* orthorhombic V10Fe2Co3Os5 in Pmmn: ML-DFT (r2SCAN) lead of parallel spins over the best other order 0 meV per magnetic atom
* monoclinic Bi2TeO5 in C2/c: ML-DFT (r2SCAN) vibrational free energy (100 K) 46.1 meV/atom
* monoclinic W6Cr5Nb in P2/m: ML-DFT (r2SCAN) highest plasma frequency 4.97 eV
* orthorhombic Co2VTe2 in Pnma: ML-DFT (r2SCAN) states at Fermi level 0.430 per eV per atom
* orthorhombic Rb4Cu2MoO9 in Pnma: ML-r2SCAN+U and HSE06 birefringence 0.216
* CuGaS2(101) (I-42d) covered by Ca3VN3(001) (Cmcm): ML-r2SCAN+rVV10 with HSE06 band edges conduction offset (film less substrate) 0.01 eV
* non-crystalline La14.1Ti14.5Al8.5O62.9: ML-r2SCAN with HSE06's shift (remark: a learned potential made the glass; this method failed a lab check) refractive index at 633 nm 2.065
* Cs3GeTe3 in P42/m: ML-r2SCAN shifted to the HSE06 gap onset of direct absorption at 10 per μm 2.32 eV